Task: estimate the ML-r2SCAN+U result for Cu3Al2CrO6 (space group P6_3/mcm).
Answer: shear modulus 77 GPa

Q: What does ML-r2SCAN+rVV10 give for La6GaSn2Sb5 (space group Pmmm)?
A: The shear modulus is 31.5 GPa.

Q: What does ML-r2SCAN+rVV10 give for Cs2Hf2Ag3TeP6 (space group Cmcm)?
A: The shear modulus is 27.3 GPa.

Q: What does ML-r2SCAN give for Sr3Ca3Sn7As2O22 (space group Pmc21)?
A: The shear modulus is 68 GPa.